In place of calculations or measurements, all entries below give a machine-learned model's estimate of what the named method would yield. Some random noise has been added.

With the ML-estimated r²SCAN+rVV10 functional, the film-substrate work of separation (including relaxation, with the impurity remaining on the surface where it is more stable) for a film of TiN(001) on C49-type TiSi₂(111) with 2.9e14 atoms/cm² of N at the interface (remark: this method has passed no lab check, and failed one on pairs that react) works out to about 1.6 J/m2.
The relaxed work of adhesion for Sr(111) on W₂B(101) with 10.7 B atoms per square nanometre trapped beneath the film (remark: this method has passed no lab check, and failed one on pairs that react), according to ML-estimated r²SCAN+rVV10, is 3.0 J/m2.
For reference, the ML-estimated DFT (r2SCAN) interfacial segregation energy for the P-on-Si substitution at the boundary between Si(111) and a film of LaB₆ (relaxed from COD 2104747) (remark: an idealized interface) is -1.0 eV.
The ML-estimated hybrid DFT (HSE06) value of the binding energy of the complex for neutral defects (positive = bound) for a pair made of a vanadium interstitial defect and a substitutional C atom in germanium is 1.4 eV.
Modelling Mg on the Si sublattice at the plane of contact between Ca₅Ge₃ and Si(100) (remark: an idealized interface) with ML-estimated DFT (r2SCAN), one finds that the segregation energy per dopant atom is -2.2 eV.
For Au(111)/baddeleyite-type ZrO₂(001) with C impurities at 2.5e14 cm⁻² between film and substrate (remark: not checked against measurements), the work of adhesion (energy per area to part the interface into relaxed surfaces, leaving the impurity where the energy is lower) expected from ML-estimated DFT (r2SCAN) is 0.6 J/m2.
